## tetragonal LiOH(001)/hexagonal AlN(11-20)
ML-r2SCAN+rVV10 with HSE06 band edges results
valence band lineup (LiOH measured from AlN): -2.58 eV